{"formula": "K₇LiPb₂O₈", "sg": "R3", "xc": "ML-DFT (r2SCAN)", "vibrational free energy (50 K) [meV/atom]": 42}
{"formula": "calcium erbium sulfide (CaEr₂S₄)", "sg": "C2", "xc": "ML-DFT (r2SCAN)", "vibrational free energy (50 K) [meV/atom]": 34}